# Neural-network predictions for materials that may not exist (not calculations)

- rhombohedral Ba$_{3}$S$_{4}$Sn (R3m, no. 160): ML-GW (G0W0 from r2SCAN) predicted electronic band gap 2.55 eV
- hexagonal AgBaP (P6$_{3}$/mmc, no. 194): ML-HSEsol predicted electronic band gap 0.79 eV
- monoclinic F$_{47}$Ga$_{7}$O$_{7}$P$_{7}$TaZn$_{7}$ (Cm, no. 8): ML-DFT-HSE06 predicted electronic band gap 4.75 eV
- monoclinic Hf$_{14}$O$_{48}$OsPd$_{7}$Ru$_{2}$ (C2, no. 5): ML-DFT-HSE06 predicted electronic band gap 1.72 eV
- monoclinic CaRb$_{2}$Te$_{4}$U (P2/m, no. 10): ML-DD-RSH-CAM with spin-orbit coupling predicted electronic band gap 2.04 eV
- SrMnOSe (Cmc21): ML-DFT-HSE06 predicted electronic band gap 3.27 eV
- monoclinic CoCuF$_{3}$ (P2$_{1}$/c, no. 14): ML-DFT-HSE06 predicted electronic band gap 2.21 eV
- rhombohedral Bi$_{2}$Nb$_{6}$Sr$_{3}$ (R$\bar{3}$m, no. 166): ML-HSE06+D3 predicted electronic band gap 0.00 eV
- orthorhombic FNb$_{3}$O$_{7}$ (Pmmn, no. 59): ML-DFT-HSE06 predicted electronic band gap 3.57 eV
- triclinic C$_{32}$H$_{24}$N$_{2}$O$_{2}$ (P$\bar{1}$, no. 2): ML-DFT-HSE06 predicted electronic band gap 2.49 eV
- rhombohedral Cd$_{3}$Se$_{12}$SrTi$_{4}$ (R3c, no. 161): ML-DFT-HSE06 predicted electronic band gap 0.93 eV
- AgBi5S8 (F-43m): ML-DFT-HSE06 predicted electronic band gap 1.81 eV
- trigonal AgO$_{6}$TaW (P$\bar{3}$1c, no. 163): ML-DD-RSH-CAM with spin-orbit coupling predicted electronic band gap 3.78 eV
- monoclinic Cu$_{2}$GeS$_{3}$SeZn (Cm, no. 8): ML-HSE06+D3 predicted electronic band gap 1.53 eV
- monoclinic O$_{4}$OsP (Pc, no. 7): ML-DFT-HSE06 predicted electronic band gap 1.62 eV
- rhombohedral Ag$_{3}$PtTh$_{4}$ (R$\bar{3}$m, no. 166): ML-DFT-HSE06 predicted electronic band gap 0.00 eV
- orthorhombic ordered BaTe$_{0.5}$Se$_{2.5}$ (Pmmn, no. 59): ML-DFT-HSE06 predicted electronic band gap 0.96 eV
- WMoFe6 (P-6m2): ML-DFT-HSE06 predicted electronic band gap 0.00 eV
- tetragonal CoCu$_{2}$SiTe$_{4}$ (I$\bar{4}$2m, no. 121): ML-DFT-HSE06 predicted electronic band gap 1.08 eV
- KBaCdPSe (Cmc21): ML-DFT-HSE06 predicted electronic band gap 1.55 eV
- monoclinic Cs$_{2}$Ga$_{4}$P$_{6}$Si (C2, no. 5): ML-HSE06 with spin-orbit coupling predicted electronic band gap 1.78 eV
- monoclinic Ag$_{2}$O$_{2}$PaS$_{4}$Ta (P2$_{1}$/m, no. 11): ML-DFT-HSE06 predicted electronic band gap 1.58 eV
- PuNaClF4 (C2/m): ML-DFT-HSE06 predicted electronic band gap 2.93 eV
- KGaAmTaO6 (F-43m, cubic): ML-G0W0 with spin-orbit coupling predicted electronic band gap 2.87 eV
- NiSiF6 (R-3): ML-GW (G0W0 from r2SCAN) predicted electronic band gap 8.28 eV
- rhombohedral GePu (R$\bar{3}$m, no. 166): ML-DFT-HSE06 predicted electronic band gap 0.00 eV
- cubic ReTaTe (F$\bar{4}$3m, no. 216): ML-DFT-HSE06 predicted electronic band gap 0.19 eV
- LaBO2Se (Cmc21): ML-DD-r2SCANH with spin-orbit coupling predicted electronic band gap 4.07 eV
- GaNaTe2 (I-42d): ML-DFT-HSE06 predicted electronic band gap 2.33 eV
- triclinic Ga$_{7}$IrO$_{28}$Zr$_{8}$ (P1, no. 1): ML-DFT-HSE06 predicted electronic band gap 3.49 eV
- monoclinic CrGaSe$_{3}$ (C2/c, no. 15): ML-DFT-HSE06 predicted electronic band gap 1.27 eV
- orthorhombic ordered NpTe$_{0.75}$Se$_{0.25}$ (Ibam, no. 72): ML-DFT-HSE06 predicted electronic band gap 0.00 eV